Machine-learning estimates, not calculations

| Compound | Method | Remark | Reversible work per unit area to separate the interface into two free surfaces [J/m2] |
|---|---|---|---|
| Zr(0001) on Ti-ended Ti2GaC(0001) (211 MAX structure) | ML-r2SCAN+rVV10 | this method has passed no lab check, and failed one on pairs that react | 4.07 |